Machine-learning estimates, not calculations

Calculations on As on F's site next to interstitial H in CaF2 (Fm-3m) with ML-predicted HSE06 (remark: shallow levels aren't counted) yield a distance of the +5/+3 level below the conduction band of 7.58 eV. With ML-predicted HSE06, we obtain for a complex of niobium replacing a germanium atom and a missing germanium atom in diamond-cubic Ge (remark: shallow levels aren't counted) a distance of the -2/-3 level below the conduction band of 0.19 eV. Calculations on an extra, interstitial manganese atom next to an oxygen atom at an interstitial site in bixbyite In2O3 with ML-HSE06 (remark: shallow levels aren't counted) yield a +1/0 thermodynamic level below the CBM of 0.18 eV. Calculations on Te replacing an O atom next to Y replacing a Ti atom in anatase (TiO2) with ML-estimated HSE06 (remark: shallow levels aren't counted) yield a CBM-referenced depth of ε(+5/+3) of 2.11 eV.